ML-r²SCAN predicts that Sr3ZnAl4 (Pmmn) has a bulk modulus of 36.2 GPa.
ML-r²SCAN gives Nb3Hf/a-Al2O3 (remark: a learned potential made the glass; this method failed a lab check) an effective work function of 3.78 eV.
ML-r²SCAN+rVV10 gives amorphous Te0.43Ti0.31Nb0.2Al0.06Ox (remark: a learned potential made the glass) a volumetric mass density of 4.74 g/cc.
ML-r²SCAN+U predicts that the (10-11) face of cobalt metaphosphate (CoP2O6) (P-31m) (from the bulk band edges) has a VBM depth below vacuum of 8.40 eV.